Estimates, from a fitted model

For each compound: ML-estimated energy gap [electronvolts]; ML-estimated atomic volume [Å^3]; ML-estimated room-temperature thermal conductivity [W/m·K]; ML-estimated optical dielectric constant
Al0.6Y1.4PbO4 is 3.55 14.5 1.96 4.43
Ag2InAlTe4 is 1.53 31 0.97 7.8
Mn4P1.4As0.6I3 is 1.84 26 1.22 6.9
LiHf2(PO4)3 is 6.69 13.3 3.55 2.75
ZnAl4Sb4S is 1.43 27 6.0 9.2
Na2TiSeO6 is 3.26 12.2 2.30 3.43
Rb2ZnSnTe4 is 1.24 35 0.65 6.5
YZn3Ga3Se9 is 2.38 24 1.53 6.4